1. PtRhPd4 in C2/m: ML-r2SCAN (remark: probably metallic, and in good metals electrons carry most of the heat) κ_min 0.86 W/mK
2. Y3Zr9Al5PdRh in P21/m: ML-r2SCAN (remark: probably metallic, and in good metals electrons carry most of the heat) κ_min 0.739 W/mK
3. RhCu6Pt in P4/mmm: ML-r2SCAN (remark: probably metallic, and in good metals electrons carry most of the heat) κ_min 0.95 W/mK
4. V8Co2C in C2/m: ML-r2SCAN (remark: probably metallic, and in good metals electrons carry most of the heat) κ_min 1.54 W/mK
5. ZnRhMnCu in I41/amd: ML-r2SCAN (remark: probably metallic, and in good metals electrons carry most of the heat) κ_min 1.06 W/mK
6. YCo2Al2B in P-1: ML-r2SCAN (remark: probably metallic, and in good metals electrons carry most of the heat) κ_min 1.40 W/mK
7. K2NaInP2 in Ibam: ML-r²SCAN+rVV10 κ_min 0.551 W/mK
8. SrAu2NbSn in P4/nmm: ML-r2SCAN (remark: probably metallic, and in good metals electrons carry most of the heat) κ_min 0.462 W/mK
9. C12H10Cl2NNaS5 in P-1: ML-r²SCAN+rVV10 κ_min 0.669 W/mK
10. YP2 in Cc: ML-r2SCAN κ_min 1.01 W/mK
11. LaTa5Al8Au8 in R-3m: ML-r2SCAN (remark: probably metallic, and in good metals electrons carry most of the heat) κ_min 0.749 W/mK
12. LaIrSb in Pnma: ML-r2SCAN (remark: probably metallic, and in good metals electrons carry most of the heat) κ_min 0.547 W/mK
13. YZn16Al12 in I-43m: ML-r2SCAN (remark: probably metallic, and in good metals electrons carry most of the heat) κ_min 0.91 W/mK
14. Mn3Ni3Ge2P16 in P-1: ML-r2SCAN (remark: probably metallic, and in good metals electrons carry most of the heat) κ_min 1.59 W/mK
15. Pd7Ge in P-6m2: ML-r2SCAN (remark: probably metallic, and in good metals electrons carry most of the heat) κ_min 0.714 W/mK
16. LuAl2C2 in I4/mmm: ML-r2SCAN (remark: probably metallic, and in good metals electrons carry most of the heat) κ_min 1.49 W/mK
17. Zr2B3 in Cmcm: ML-r2SCAN (remark: probably metallic, and in good metals electrons carry most of the heat) κ_min 2.14 W/mK
18. Mn21In2P6 in Fm-3m: ML-r2SCAN (remark: probably metallic, and in good metals electrons carry most of the heat) κ_min 1.13 W/mK
19. CaNbMo4 in Cmmm: ML-r2SCAN (remark: probably metallic, and in good metals electrons carry most of the heat) κ_min 0.830 W/mK
20. Fr2Cs6Ir15Os5O40 in Cmm2: ML-r2SCAN (remark: probably metallic, and in good metals electrons carry most of the heat) κ_min 0.595 W/mK
21. TaNbCo2Sn2 in Pm: ML-r2SCAN κ_min 0.94 W/mK
22. C12H8AlN3O3S in P-1: ML-r²SCAN+rVV10 κ_min 0.88 W/mK
23. La3Ni2PtSn3 in P-62m: ML-r2SCAN (remark: probably metallic, and in good metals electrons carry most of the heat) κ_min 0.603 W/mK
24. MgPdZnSn in I-4m2: ML-r2SCAN (remark: probably metallic, and in good metals electrons carry most of the heat) κ_min 0.571 W/mK
25. Ir3TeO8 in P63mc: ML-r2SCAN (remark: probably metallic, and in good metals electrons carry most of the heat) κ_min 0.88 W/mK
26. Ta3MnAl3Sn2 in P-62m: ML-r2SCAN (remark: probably metallic, and in good metals electrons carry most of the heat) κ_min 0.803 W/mK
27. Pr3Ga6Sb2Ir3Au3 in R3m: ML-r2SCAN (remark: probably metallic, and in good metals electrons carry most of the heat) κ_min 0.599 W/mK
28. CaLu2Sc3Ir3O16 in P-3m1: ML-r2SCAN (remark: probably metallic, and in good metals electrons carry most of the heat) κ_min 1.35 W/mK
29. Nd2Sc3Si4 in P21/c: ML-r2SCAN (remark: probably metallic, and in good metals electrons carry most of the heat) κ_min 0.93 W/mK
30. Al10Ge3Se3 in P-62m: ML-r2SCAN (remark: probably metallic, and in good metals electrons carry most of the heat) κ_min 0.817 W/mK
31. PuCo2As2 in I4/mmm: ML-r2SCAN (remark: probably metallic, and in good metals electrons carry most of the heat) κ_min 0.800 W/mK
32. Cs14SnAs22 in P-1: ML-r²SCAN+rVV10 κ_min 0.239 W/mK